## hexagonal AgGaO2 in P6_3/mmc, No. 194
ML-r2SCAN+SOC results
r2SCAN gap with the coupling: 1.14 eV

## cubic AlCs2F6K in Fm-3m, No. 225
ML-r2SCAN+SOC results
r2SCAN gap with the coupling: 7.90 eV

## monoclinic AgBaLuS3 in Cm, No. 8
ML-r2SCAN+SOC results
r2SCAN gap with the coupling: 1.43 eV

## monoclinic Ge12H20I2O2S in P2_1, No. 4
ML-r2SCAN+SOC results
r2SCAN gap with the coupling: 2.59 eV

## LiBa3SbO6 in R-3c
ML-r2SCAN+SOC results
r2SCAN gap with the coupling: 4.05 eV

## LuGa3(BO3)4 in R32
ML-r2SCAN+SOC results
r2SCAN gap with the coupling: 5.43 eV

## BaAl2GeO6 in C2/c
ML-r2SCAN+SOC results
r2SCAN gap with the coupling: 4.40 eV

## orthorhombic Ga2Li6Se15Ta2 in Amm2, No. 38
ML-r2SCAN+SOC results
r2SCAN gap with the coupling: 1.35 eV

## Rb3As2Br12NF6 in R-3
ML-r2SCAN+SOC results
r2SCAN gap with the coupling: 1.89 eV

## orthorhombic Na3S2Se in P222_1, No. 17
ML-r2SCAN+SOC results
r2SCAN gap with the coupling: 1.33 eV

## monoclinic ClCs5F4 in C2/m, No. 12
ML-r2SCAN+SOC results
r2SCAN gap with the coupling: 5.57 eV

## cubic ClLi6O5P in F-43m, No. 216
ML-r2SCAN+SOC results
r2SCAN gap with the coupling: 6.22 eV

## tetragonal GeSi2Sn2Te6 in P4_2/m, No. 84
ML-r2SCAN+SOC results
r2SCAN gap with the coupling: 0.77 eV

## Al2SnBr8 in C2/m
ML-r2SCAN+SOC results
r2SCAN gap with the coupling: 3.23 eV

## tetragonal Fr2GeHgTe4 in I-42m, No. 121
ML-r2SCAN+SOC results
r2SCAN gap with the coupling: 0.57 eV

## orthorhombic AlNaPdS4 in Imma, No. 74
ML-r2SCAN+SOC results
r2SCAN gap with the coupling: 0.67 eV

## NaBiTeSe in R3m
ML-r2SCAN+SOC results
r2SCAN gap with the coupling: 0.76 eV

## PbF2Se2S2 in Fmm2
ML-r2SCAN+SOC results
r2SCAN gap with the coupling: 1.60 eV

## orthorhombic Cl11Nb4Rb in Pmma, No. 51
ML-r2SCAN+SOC results
r2SCAN gap with the coupling: 0.62 eV

## C12H9BiO3 in P-1
ML-r2SCAN+SOC results
r2SCAN gap with the coupling: 3.08 eV

## rhombohedral CsGa2H8Na in R-3m, No. 166
ML-r2SCAN+SOC results
r2SCAN gap with the coupling: 5.22 eV

## (Be6H10N2)Cl2 in P-1
ML-r2SCAN+SOC results
r2SCAN gap with the coupling: 5.33 eV

## tetragonal Cl3H12N5ORu in I4mm, No. 107
ML-r2SCAN+SOC results
r2SCAN gap with the coupling: 2.77 eV

## orthorhombic FLaS in Pnma, No. 62
ML-r2SCAN+SOC results
r2SCAN gap with the coupling: 2.79 eV

## SrCaMn2O6 in P21/m
ML-r2SCAN+SOC results
r2SCAN gap with the coupling: 1.07 eV

## Y2SiO5 in C2/c
ML-r2SCAN+SOC results
r2SCAN gap with the coupling: 5.45 eV

## monoclinic C8H10ZnCl2O4 in Pc, No. 7
ML-r2SCAN+SOC results
r2SCAN gap with the coupling: 4.40 eV

## AgAlI2Cl2 in P1
ML-r2SCAN+SOC results
r2SCAN gap with the coupling: 3.60 eV

## cubic Ca3O16Sr4Zn9 in Pm-3m, No. 221
ML-r2SCAN+SOC results
r2SCAN gap with the coupling: 1.52 eV

## monoclinic BBaO4Sc in C2/m, No. 12
ML-r2SCAN+SOC results
r2SCAN gap with the coupling: 4.24 eV

## orthorhombic C14H12ScN5O8 in Aea2, No. 41
ML-r2SCAN+SOC results
r2SCAN gap with the coupling: 3.15 eV

## orthorhombic O5TiZn3 in Pca2_1, No. 29
ML-r2SCAN+SOC results
r2SCAN gap with the coupling: 2.23 eV